Estimates, from a fitted model

Columns: ML-estimated volume per atom [Å³/atom]; ML-estimated tensile modulus [GPa]; ML-estimated Debye θ [K]; ML-estimated melting temperature [K]
Cd(BrO3)2 | 15.61 37.7 228 617
BaSr3Sb2O | 31.4 63 223 1655
Na2KP5H18O23 | 10.26 36.9 401 618
CdH8C2I2N4O2 | 14.30 16.8 193 579
TeH2Ir3O8 | 10.82 125 312 1172
cerium monocarbide | 18.91 103 286 2133
Mn2S2H10C12O11 | 10.89 30.0 317 577
C7H3Br2F2ClN3 (P-1) | 14.46 12.0 187 463
HfTi2Te6 | 27.5 49.3 184 1451
NaFe3H6Se2O14 | 10.25 79 428 794
Rb2MnSnSe5 | 31.3 24.1 152 939
Tl2H14Se3Cl2O24 | 11.80 24.3 231 434
Ca2Sm2O5 | 14.85 154 425 2310
Cd2S3 | 22.4 54 231 1065
CuPdF6 | 11.93 53 290 729
SiH4SN2O4 | 9.90 40.8 415 549
V3H6Tl5NO7 | 14.43 39.2 197 835
Dy3In0.4Sn0.6N | 21.8 164 306 2140
CsCu0.1Ag0.9Cl2 | 30.2 18.4 136 656
C13.3P0.7H30Br2Al4O8 (P1) | 10.77 17.1 291 407
SmP3C3BrClO13 | 16.38 42.6 315 821
HfFeTlF7 | 15.33 60 262 1084
Ag4Zr2TiC4O16 | 11.81 71 324 1103
KCd4Sb3 | 30.1 18.6 122 786